Neural-network predictions for known or invented materials (not calculations):

According to ML-r²SCAN+rVV10 with HSE06 band edges, monolayer WSi2N4 on TiN(100) (remark: this method failed a lab check) has an electron Schottky barrier of 0.08 eV.